Estimates for ideal, clean interfaces

| Crystal | Functional | Remark | Work of separation [J/m²] |
|---|---|---|---|
| orthorhombic NiGe (001) grown on hexagonal Ta2AlC (0001) | ML-r²SCAN+rVV10 | - | 4.01 |
| hexagonal Ho (10-10) grown on orthorhombic NiSi (111) | ML-r²SCAN+rVV10 | - | 3.76 |
| orthorhombic V3B4 (001) grown on hexagonal KSnAs (10-10) | ML-r²SCAN+rVV10 | this method failed a lab check: work of separation | 2.05 |
| hexagonal La (0001) grown on tetragonal Ta2Ni (110) | ML-r²SCAN+rVV10 | - | 3.31 |
| rhombohedral Al2O3 (01-12) grown on trirutile MgSb2O6 (101) | ML-r²SCAN+rVV10 | - | 1.54 |
| bcc Cr (111) grown on cubic AlAs (111)A | ML-r²SCAN+rVV10 | this method failed a lab check: work of separation | 2.96 |
| tetragonal Mo2B (001) grown on hexagonal Zr5Al3C (10-10) | ML-r²SCAN+rVV10 | - | 4.29 |
| Cmcm CaAg(010) on P6/mmm TiB2(0001) | ML-r²SCAN+rVV10 | - | 2.59 |
| Ba(110) on N-ended TaN(0001) (tungsten carbide structure) | ML-r²SCAN+rVV10 | this method has passed no lab check, and failed one on pairs that react | 3.59 |
| Co2Si-type Ni2Ge (001) grown on MAX-phase V2GaC (0001) | ML-r²SCAN+rVV10 | - | 4.94 |
| cubic ZrN (100) grown on cubic ScN (100) | ML-r²SCAN+rVV10 | this method failed a lab check: work of separation | 3.57 |
| hexagonal AuSn (0001) grown on ε-GaSe (0001) | ML-r²SCAN+rVV10 | this method failed a lab check: work of separation | 0.42 |
| CsCl-type TiRe (110) grown on rhombohedral Bi (01-15) | ML-r²SCAN+rVV10 | - | 2.61 |
| hexagonal Mg (0001) grown on scheelite-type CaWO4 (001) | ML-r²SCAN+rVV10 | this method failed a lab check: work of separation | 0.54 |
| Pm-3n Nb3Te(111) on Im-3m W(110) | ML-r²SCAN+rVV10 | - | 4.25 |
| hexagonal Pt2Si3 (0001) grown on orthorhombic Ag2BaSnS4 (010) | ML-r²SCAN+rVV10 | this method failed a lab check: work of separation | 0.93 |
| face-centered cubic Rh (111) grown on L12-ordered CuAu3 (100) | ML-r²SCAN+rVV10 | - | 3.56 |
| cubic Co2MnSi (110) grown on cubic MgAl2O4 (100) | ML-r²SCAN+rVV10 | this method failed a lab check: work of separation | 1.54 |
| tetragonal Ti5Te4 (100) grown on trigonal MgBr2 (0001) | ML-r²SCAN+rVV10 | this method failed a lab check: work of separation | 0.14 |
| cubic ScAl3 (111) grown on tetragonal InGaP2 (100) [zincblende (110)] | ML-r²SCAN+rVV10 | this method failed a lab check: work of separation | 1.52 |